Predictions of a model fitted to DFT for possibly hypothetical materials

| Crystal | Symmetry | Method | Shear modulus of elasticity [GPa] |
|---|---|---|---|
| LaSm₂Tm₃Sc₆O₁₈ | Pmc2₁ | ML-r²SCAN+U | 88 |
| Ni3GaTeSe | P63mc | ML-r²SCAN | 23.6 |
| Ba₁₀Tl₅Ga₂Si₃Pb | I4/mmm | ML-r²SCAN | 17.1 |
| Zr₃WN₄ | Pmn2₁ | ML-r²SCAN | 150 |
| SiNb₄S₈ | P6₃/mmc | ML-r²SCAN | 61 |
| LiYZn3Ni2WO10 | P21/c | ML-r²SCAN | 60 |
| Ga5ON4 | R-3m | ML-r²SCAN | 100 |
| NaYSi | P-62m | ML-r²SCAN | 39.5 |
| Na₂₇MgTl₄I₃Cl₃₀ | P4/mbm | ML-r²SCAN+rVV10 | 15.5 |
| InBN₂ | Pnna | ML-r²SCAN | 61 |
| Pt₃Ge₂S₂ | I2₁3 | ML-PBEsol | 22.5 |
| C26H22N4O10Mg2 | P-1 | ML-r²SCAN+rVV10 | 9.4 |
| LiPrP₄O₁₂ | C2/c | ML-r²SCAN | 35.6 |
| Y₇ScCd₂N₄ | Cmcm | ML-r²SCAN | 57 |
| LiSc3Cl8 | R-3m | ML-r²SCAN+rVV10 | 14.1 |
| Zn₃Co₆Sn₂₁Au₂ | P4/mmm | ML-r²SCAN+rVV10 | 31.7 |